Machine-learning estimates, not calculations

According to surrogate r²SCAN+rVV10, P63/mmc Ti2AlN(0001) on Fm-3m ZrO2(111) (remark: this method failed a lab check: work of separation) has a work of separation (WoS) of 2.46 J m⁻².
According to surrogate r²SCAN+rVV10, P-3m1 CaMg2As2(0001) on Pnma LaBO3(101) has a work of separation (WoS) of 0.84 J m⁻².
According to surrogate r²SCAN+rVV10, MgTe2(100) [Pa-3] covered by Ba2ZrS4(001) [I4/mmm] has a work of separation (WoS) of 0.61 J m⁻².
According to surrogate r²SCAN+rVV10, Hf(0001) on N-ended MoN(11−20) (δ-MoN structure) (remark: this method has passed no lab check, and failed one on pairs that react) has an interfacial cleavage energy of 4.54 J m⁻².
According to surrogate r²SCAN+rVV10, the CuZn(110)/In2O3(0001) (corundum structure) interface (remark: this method failed a lab check: a work of adhesion's change between two substrates) has an interfacial cleavage energy of 1.56 J m⁻².
At the surrogate r²SCAN+rVV10 level, Mg(10-10) [P6_3/mmc] covered by FePd(001) [P4/mmm] shows a work of separation (WoS) of 2.78 J m⁻².
At the surrogate r²SCAN+rVV10 level, P-6m2 WC(10-10) on Pa-3 RuSe2(100) (remark: this method failed a lab check: work of separation) shows a work of separation (WoS) of 1.66 J m⁻².
At the surrogate r²SCAN+rVV10 level, CuI(10-10) [P6_3mc] covered by TiGa3(001) [I4/mmm] (remark: this method failed a lab check: work of separation) shows a work of separation (WoS) of 1.12 J m⁻².